Fd-3m ZrMo2(110) on Pnma Ni2Si(001) by ML-r2SCAN+rVV10 => contact potential -0.81 eV
delafossite PtCoO2(11-20) on top of MgCu2-type YPt2(110) by ML-r2SCAN+rVV10 => contact potential 0.86 eV
face-centered cubic lead(100) on top of rutile-type ruthenium dioxide (101) by ML-r2SCAN+rVV10 => contact potential -1.54 eV
orthorhombic zirconium digermanide (010) on top of MgCu2-type ZrW2(100) by ML-r2SCAN+rVV10 => contact potential 0.94 eV
hexagonal Ta4AlC3(0001) on top of CaCu5-type ThIr5(0001), lattice match 3 by ML-r2SCAN+rVV10 => contact potential -0.72 eV
Pnma TiSi(110) on Fm-3m TaN(100) by ML-r2SCAN+rVV10 => contact potential 1.01 eV
tetragonal dicobalt boride (101) on top of cubic YIr2(110) by ML-r2SCAN+rVV10 => contact potential 0.01 eV
tetragonal ditantalum boride (101) on top of monoclinic cobalt monogermanide (001) by ML-r2SCAN+rVV10 => contact potential -0.57 eV
cubic Pd13Te3(100) on top of cubic TaIr3(100), lattice match 3 by ML-r2SCAN+rVV10 => contact potential -0.28 eV
tantalum nitride (10-10) [P-62m] on top of hexagonal molybdenum monocarbide (11-20), lattice match 2 by ML-r2SCAN+rVV10 => contact potential -0.41 eV
body-centered cubic lithium(110) on top of rhombohedral nickel carbide (11-23) by ML-r2SCAN+rVV10 => contact potential -1.67 eV
Pm-3m ScAl3(110) on Pm-3m LaPb3(110) by ML-r2SCAN+rVV10 => contact potential 0.20 eV
P21/c MoO2(010) on P4/mbm Ta3B2(100) by ML-r2SCAN+rVV10 => contact potential 2.04 eV
orthorhombic zirconium pentatelluride (010) on top of body-centered cubic tungsten(100), lattice match 3 by ML-r2SCAN+rVV10 => contact potential 0.17 eV
I41md NbAs(001) on P63/mmc C(0001) by ML-r2SCAN+rVV10 => contact potential -0.21 eV
fcc copper(110) on top of cubic cobalt aluminide (110), lattice match 2 by ML-r2SCAN+rVV10 => contact potential -0.49 eV